Within ML-DFT (r2SCAN), Mg$_{6}$Al$_{3}$Ga$_{12}$FeCo (P4mm) is found to have a lowest plasma frequency of 3.08 eV.
CsScS$_{2}$ (R$\bar{3}$m) was studied in ML-r2SCAN+rVV10, where its predicted least direct gap slope with log volume equals 1.01 eV.